Output of a DFT surrogate for known or invented materials (not simulated directly).

Calculations on Hf7B10N2 (space group R-3m) with ML-r2SCAN meta-GGA yield a bulk elastic modulus of 259 GPa.